Compound; Space group; Theory; Calculated density [g/cm³]
W3Al; Pm-3n; ML-r2SCAN; 15.7